At the ML-DFT (r2SCAN) level, TiAl3 in contact with a-HfO2 (remark: a learned potential made the glass) shows an unrelaxed interfacial separation energy per unit area of 2.11 J/m². According to ML-DFT (r2SCAN), rhombohedral Ge3Sn2Se3 in R-3 has an effective hole mass of 0.297 m0. According to ML-DFT (r2SCAN), amorphous SiO2/HfO2 with a dipole layer of Bi oxide (remark: a learned potential made the glass; this method failed a lab check; the HfO2 is largely crystalline) has a change in threshold voltage of -0.719 V. According to ML-HSE06 + spin-orbit coupling, In0.375Al0.625Sb/MgSe on InAs0.1875Sb0.8125(110) (remark: this method failed a lab check) has a valence band offset ΔEv (positive if lower in MgSe) of 1.99 eV. At the ML-r2SCAN+rVV10 level, amorphous Sn67C20Ir13 oxide (remark: a learned potential made the glass) shows an energy of formation of -1.74 eV per atom. At the ML-r2SCAN+rVV10 level, I4/mmm In(110) on Fm-3m VN(100) (remark: this method failed a lab check) shows an interface separation energy of 0.94 J/m². According to ML-DFT (r2SCAN), trigonal PtCu3Ga6 in P3m1 has an E_form of -0.21 eV per atom. At the ML-r2SCAN+rVV10 level, non-crystalline (B2O3)0.348(SiO2)0.304(CaO)0.246(Al2O3)0.101 (remark: a learned potential made the glass) shows a Young modulus of 56 GPa. At the ML-r2SCAN+rVV10 level, melt-quenched amorphous Sn₂₆Hf₇.₃O₆₆.₇ (remark: a learned potential made the glass) shows an energy of formation of -2.16 eV per atom. According to ML-hybrid DFT (HSE06), K vacancy in KGa5Te2Se2S2 in I-42d (remark: further charges may be stable) has a (0/−) defect level above the top of the valence band of 0.15 eV. At the ML-r2SCAN+U level, monoclinic scandium pyrosilicate in C2/m shows a K0 of 173 GPa. At the ML model of the study of adsorption in HSE06+D4 (starting from r2SCAN's structures) level, a (001)-oriented tetragonal CuGa3As2Te2 surface in P-4m2 shows a S adsorption energy (HSE06+D4) of 0.81 eV.